Surrogate-model predictions

- bixbyite indium sesquioxide, diffusion of In-site Ga via In vacancies, q=-3: estimated r²SCAN migration barrier 2.14 eV
- ZnTe [F-43m], P migration by the interstitial mechanism, zinc-blende, charge -1: ML-r²SCAN migration barrier 0.7 eV
- θ-aluminium oxide, Ta_{i} migration, q=+2: estimated r²SCAN migration barrier 1.42 eV
- WC-type tantalum mononitride, diffusion of Ta-site Be via Ta vacancies: ML-r²SCAN migration barrier 3.16 eV